Task: estimate the ML-r2SCAN+rVV10 result for WCdO2S2 (P-3m1) (at 300 K).
Answer: isotopically pure lattice thermal conductivity 7.6 W/(m K)

Q: What does ML-r2SCAN+rVV10 give for GeAsSe glass (atomic ratio Ge:As:Se = 41:22:37) (remark: a learned potential made the glass)?
A: The formation energy is -0.05 eV/atom.

Task: estimate the ML-DFT (r2SCAN) result for a dilute S solute in W (Im-3m).
Answer: heat of solution from its element 2.77 eV

Task: estimate the ML-r2SCAN+rVV10 with HSE06 band edges result for rhombohedral SrSn2As2 (0001) on a cubic HfO2 (111) substrate (remark: this method failed a lab check).
Answer: electron barrier 1.31 eV

Q: What does ML-r2SCAN+rVV10 give for bilayer SbCuP2Se6 (remark: this method failed a lab check)?
A: The work of separation is 0.275 J/m².

Task: estimate the ML-r2SCAN+rVV10 with HSE06 band edges result for a trigonal SnS2 (0001)/cubic KHgF3 (100) junction.
Answer: valence offset (film less substrate) -1.35 eV

Task: estimate the ML model of a learned potential result for Si–Ti–O–N glass (33.6 at.% Si, 2.9 at.% Ti, 44.4 at.% O and 19 at.% N).
Answer: density 2.58 g/cm³

Q: What does ML-DFT (r2SCAN) give for NaCa8Al12SbO24 (Pm-3m)?
A: The bulk modulus is 122 GPa.

Q: What does ML-hybrid DFT (HSE06) give for the (01-1) surface of C13H17N7O (P-1) (from the bulk band edges)?
A: The ionization potential is 6.01 eV.

Task: estimate the ML-r2SCAN+rVV10 result for monolayer GaTe on As(01-12).
Answer: unrelaxed work of separation 0.28 J/m²

Q: What does ML-hybrid DFT (HSE06) give for La2PtO4 (Cmce)?
A: The predicted band gap is 1.73 eV.

Task: estimate the ML model of the study of adsorption in HSE06+D4 (starting from r2SCAN's structures) result for the (100) surface of Ca3(PO4)2 (P21/c).
Answer: adsorption energy of H by HSE06+D4 1.74 eV